Output of a DFT surrogate for materials that may not exist:

Ir(001)/Ti-terminated Ti$_5$Si$_3$(10$\bar{1}$1) interface / ML-r2SCAN+rVV10 (remark: this method failed a lab check) / interfacial cleavage energy 5.7 J m⁻²
amorphous Ge22Ga12Mg9Se37S20 / ML-r2SCAN+D3 (remark: a learned potential made the glass) / energy of formation (E$_{form}$) -0.5 eV atom⁻¹
Si-Al-B-Sr-O-N glass (cation ratio Si:Al:B:Sr = 74:10:9:7, N/(N+O) = 0.06) / ML-r2SCAN with HSE06's shift (remark: a learned potential made the glass; this method failed a lab check) / predicted band gap energy by the Tauc method 6.6 eV
La-B-O-N glass (cation ratio La:B = 90:10, N/(N+O) = 0.5) / ML-r2SCAN+rVV10 (remark: a learned potential made the glass) / elastic modulus 66 GPa
K2AuGa (R3m), (11-23) surface / ML-r2SCAN+rVV10 / γ$_{surf}$ 0.3 J m⁻²
Hf–Ge–As–Te glass (9 at.% Hf, 8 at.% Ge, 10 at.% As and 73 at.% Te) / ML-r2SCAN+rVV10 (remark: a learned potential made the glass) / mass per unit volume 5.7 g cm⁻³
Ir3 Y2 Zr1 (P6$_3$/mmc, #194), single Y ↔ Ir site swap, charge: 0 / ML-r2SCAN / antisite pair formation energy (nearby sites) 3.3 eV
Au6 Sn1 Y1 (C2/m, #12), (010) slab / ML-r2SCAN / γ$_{surf}$ 0.7 J m⁻²
Si$_{0.67}$Y$_{0.21}$La$_{0.12}$O$_x$ glass / ML-HSE06 (remark: a learned potential made the glass) / predicted E$_g$ including tail states 5.8 eV
Ge–As–Se glass (53 at.% Ge, 11 at.% As and 36 at.% Se) / ML-r2SCAN+rVV10 (remark: a learned potential made the glass) / mass per unit volume 4.9 g cm⁻³
Al1 Sc16 Te7 Tm2 (Pm$\bar{3}$m, #221) / ML-HSE06 (remark: 4f levels left out) / predicted bandgap energy 0.0 eV
Ag3RhF6 (C2/m) / ML-r2SCAN / static dielectric constant κ 9
Ti$_5$Al$_2$C$_3$(0001) (R$\bar{3}$m)/PbSe(100) (Fm$\bar{3}$m) stack / ML-r2SCAN+rVV10 (remark: this method failed a lab check) / work of separation (WoS) 3.0 J m⁻²
B13 Cu2 H9 N4 O1 (P2$_1$/m, #11) / ML-r2SCAN+rVV10 / electron band mass 1.8 m_e
LuW5C6 (C2/m), (10-1) surface / ML-r2SCAN / vacuum work function 3.8 eV
Nb4 Si2 Ti1 (C2/c, #15) / ML-r2SCAN / predicted bandgap energy 0.0 eV
3C-aluminum nitride, substitutional carbon impurity at the nitrogen site / ML-r2SCAN with HSE06 band edges (remark: further charges may be stable) / (+1/0) level relative to the valence band maximum 1.0 eV
As1 Gd4 Te3 (Cmmm, #65) / ML-r2SCAN+rVV10 / bulk modulus K 67 GPa
NaF(100) (Fm$\bar{3}$m)/AlN(0001)B (P6$_3$mc) stack, lattice match 2 / ML-r2SCAN+rVV10 (remark: this method failed a lab check) / work of separation (WoS) 1.3 J m⁻²
RbYS$_2$(0001) (R$\bar{3}$m)/KPrO$_2$(0001) (R$\bar{3}$m) stack / ML-r2SCAN+rVV10 (remark: this method failed a lab check) / work of separation (WoS) 1.1 J m⁻²
Mn1 Sn3 Te4 (Cmmm, #65) / ML-r2SCAN+rVV10 (remark: without LO-TO splitting) / maximum zone-center phonon frequency (no LO-TO splitting) 138 cm⁻¹
Al–As–Te glass (20 at.% Al, 23 at.% As and 57 at.% Te) / ML-r2SCAN with HSE06's shift (remark: a learned potential made the glass; this method failed a lab check) / predicted band gap energy by the Tauc method 0.9 eV
As3 Lu1 O9 (P2$_1$/m, #11), (010) slab, from the bulk band edges / ML-HSE06 / VBM depth below vacuum 10.2 eV
Al4 B3 C3 Co2 Mn4 (P$\bar{3}$m1, #164) / ML-r2SCAN / predicted bandgap energy 0.0 eV
O1 S1 Si1 (P2$_1$/c, #14) / ML-r2SCAN+rVV10, without spin-orbit coupling, over all directions / electron band mass 0.6 m_e
Be1 Ga3 Rb1 Sc1 Se6 (C2, #5) / ML-r2SCAN+rVV10 / formation energy from the elements -1.0 eV atom⁻¹
Ge–Te–Se–S glass (20 at.% Ge, 14 at.% Te, 59 at.% Se and 7 at.% S) / ML-r2SCAN+rVV10 (remark: a learned potential made the glass) / elastic modulus 14 GPa
In–Si–Se glass (9 at.% In, 8 at.% Si and 83 at.% Se) / ML-r2SCAN+rVV10 (remark: a learned potential made the glass) / elastic modulus 15 GPa
amorphous Si89Mg11 oxynitride with 28% N / ML-r2SCAN (remark: a learned potential made the glass) / total dielectric constant (electronic + ionic) 5.7
copper(II) chloride (C2/m, #12) / ML-r2SCAN+U+rVV10 / elastic shear modulus 12 GPa
CaNb4VO12 (P21), (001) surface, from the bulk band edges / ML-r2SCAN / VBM depth below vacuum 4.6 eV
B4 Nb1 (P4/mbm, #127), boron diffusion via vacancies, path: the easiest / ML-r2SCAN on a learned potential's paths / diffusion barrier 0.9 eV